Machine-learning estimates, not calculations

wurtzite AlN, beryllium on the aluminum site paired with strontium at an aluminum site by ML-HSE06 (remark: shallow levels aren't counted) => transition level above valence band (0/-1) 1.28 eV